The following values are all machine-learning estimates of the named functional's results, rather than calculations or measurements. Some random noise has been added.

Note that the surrogate r²SCAN+rVV10 separation energy per unit area (after relaxation, impurity kept on the side that minimizes the energy) for a film of Ag(001) on delafossite-type PtCoO$_{2}$(01-12) with Cr at 0.90 monolayer coverage at the interface (remark: this method has passed no lab check, and failed one on pairs that react) is 2.32 J/m2.
For Pt(111) deposited over 1/4 ML of N on andalusite-type Al$_{2}$SiO$_{5}$(001) (remark: this method failed a lab check: a work of adhesion's change between two substrates), we find the surrogate r²SCAN+rVV10 interfacial work of separation to be 0.7 J/m2.
For rock salt-type TiN(001) covered first with a sheet density of 4.2e14 Cl atoms per cm² and then with Cu(111) (remark: not checked against measurements), surrogate r²SCAN gives the relaxed work of adhesion as about 0.4 J/m2.
If you need the binding energy (positive if they attract) (between neutral defects) for the Pd_Si–Ba_Ge pair in zincblende Si₀.₅Ge₀.₅ (F4̄3m, an ordered alloy), surrogate HSE gives 2.3 eV.
The surrogate HSE functional places the pairing energy (energy released on pairing) for neutral pair from neutral constituents for Zn on the Al site complexed with vanadium at an interstitial site in θ-Al2O3 (C2/m) at 6.5 eV.
The surrogate r²SCAN functional places the energy of segregation (dopant at the optimal interface site minus dopant in the semiconductor) for an interstitial Ru atom at the interface of Si(100) with an overlayer of ScZn (remark: an idealized interface) at -2.3 eV.
Turning to Fe at an interstitial site at an interface site in the NbH$_{2}$/Si(110) stack (remark: an idealized interface), the surrogate r²SCAN energy of segregation (dopant at the optimal interface site minus dopant in the semiconductor) amounts to about -2.28 eV.
The predicted bulk-to-interface transfer energy (dopant energy at the best interface site minus that in the semiconductor) for a substitutional Sb atom at the plane of contact between Cu$_{2}$As and Si(100) (remark: an idealized interface), using surrogate r²SCAN, is about -0.5 eV.
For reference, the surrogate r²SCAN segregation energy (best interface site versus semiconductor bulk, negative values favour pile-up) for substitutional Se on the Si site at the buried interface of TaB$_{2}$-covered Si(110) (remark: an idealized interface) is about -3.0 eV.
The value we adopt for the surrogate r²SCAN+rVV10 work of separation (relaxed, with the impurity staying on whichever surface gives the lower energy) of a film of Al(001) on TiSi$_{2}$(111) (C54 type) with 2/3 ML of P at the interface (remark: this method has passed no lab check, and failed one on pairs that react) is about 1.5 J/m2.
Q: What is the surrogate HSE association energy (energy cost of separating the pair) for neutral defects for substitutional H on the P site neighboring substitutional Li on the Ga site in GaP? A: 2.2 eV.
Turning to the dopant-decorated vacancy Te2Zn2V in α-germanium, the surrogate HSE cluster binding energy (isolated neutral vacancy and dopants minus the neutral cluster) amounts to 6.94 eV.
Note that the surrogate r²SCAN minimum segregation energy (interface minus semiconductor interior, at the most favourable site) for a single B interstitial at the interface of Si(100) with an overlayer of Y$_{5}$Sn$_{3}$ (relaxed from COD 1527516) (remark: an idealized interface) is about -3.1 eV.
Turning to a film of Pd(001) on Sr-terminated orthorhombic perovskite-type SrHfO$_{3}$(101) with 7.5 Cl atoms per square nanometre at the interface (remark: not checked against measurements), the surrogate r²SCAN relaxed work of adhesion amounts to 0.7 J/m2.
Result for wurtzite-type ZnO(10-10) coated with Cr(110), with a sheet density of 1.4e15 N atoms per cm² at the boundary (remark: not checked against measurements), surrogate r²SCAN level, relaxed interfacial work of separation: 0.80 J/m2.
The surrogate HSE result for the pair binding energy (positive means attraction) for neutral defects of a pair made of a substitutional Bi impurity at the O site and interstitial Cu in quartz-type germanium dioxide is 1.6 eV.
